Estimated by a model fitted to DFT

Calculations on the Mo₃B₂(100) (P4/mbm)/Ta₃B₂(100) (P4/mbm) interface with surrogate r2SCAN+rVV10 yield a W_sep of 8.2 J m⁻².